# Neural-network predictions (not first-principles results)

Calculations on amorphous Hf20.4Al11.3Si3.5O64.8 with ML-r²SCAN with HSE06's shift (remark: a learned potential made the glass; this method failed a lab check) yield an estimated optical band gap E_g from the Tauc plot of 5.73 eV.